Surrogate-model predictions for real and hypothetical materials.

ThGe(100) on an As2Te3(100) substrate by ML-r2SCAN+rVV10 with HSE06 band edges (remark: this method failed a lab check) → Ec − EF at the interface 0.21 eV
Pnma CoB(001) on P42/mnm SnO2(100), fit 2 by ML-r2SCAN+rVV10 with HSE06 band edges (remark: this method failed a lab check) → Ec − EF at the interface -0.24 eV